{"formula": "NbFeSiHO6", "sg": "C2/c", "xc": "ML-HSE06", "high-frequency dielectric constant": 3.87}
{"formula": "rhombohedral CaSn(BO3)2", "sg": "R-3", "case": "N_O defect", "xc": "ML-r2SCAN with HSE06 band edges", "remark": "further charges may be stable", "acceptor ionization energy (0/-) [eV]": 3.21}
{"formula": "amorphous Ge–Si–As–Te (61 at.% Ge, 5 at.% Si, 14 at.% As and 20 at.% Te)", "xc": "ML-r2SCAN+rVV10", "remark": "a learned potential made the glass", "formation energy per atom (E_form) [eV/atom]": 0.12}
{"formula": "Ca2LaAgS4", "sg": "P2/m", "xc": "ML-r²SCAN", "valence-band hole effective mass [m₀]": 0.99}